Surrogate-model predictions

estimated r2SCAN+rVV10 run on film of orthorhombic SrZrO3(001) on Bi2Al4O9(100) finished: work of separation per unit area = 0.89 J/m^2
estimated r2SCAN+rVV10 run on Im-3m Ta(110) on Pnma SrRuO3(100) finished: work of separation per unit area = 3.57 J/m^2
estimated r2SCAN+rVV10 run on film of Ti3B4(001) on V3B2(110) finished: work of separation per unit area = 4.02 J/m^2
estimated r2SCAN+rVV10 run on P63/mmc Ti(10-11) on Fm-3m Pt(100) finished: work of separation per unit area = 6.92 J/m^2
estimated r2SCAN+rVV10 run on film of RuB2(110) on Ge(111) (remark: this method failed a lab check: work of separation) finished: work of separation per unit area = 2.2 J/m^2
estimated r2SCAN+rVV10 run on film of SrAg5(0001) on Sb2Te(0001) finished: work of separation per unit area = 1.02 J/m^2
estimated r2SCAN+rVV10 run on film of Co2MnSi(111) on MgAg(100) finished: work of separation per unit area = 2.93 J/m^2
estimated r2SCAN+rVV10 run on Fm-3m Cu(111) on I4/mmm Pr2O2Te(101) (remark: this method failed a lab check: work of separation) finished: work of separation per unit area = 0.93 J/m^2